Task: estimate the ML-r2SCAN meta-GGA result for CaTa$_3$O$_9$ in P-1, #2.
Answer: m$_e$* (DOS) 4 m0

Q: What does ML-r2SCAN+rVV10 give for K$_2$NaRuCl$_6$ in P-3m1, #164?
A: The m$_e$* (DOS) is 7 m0.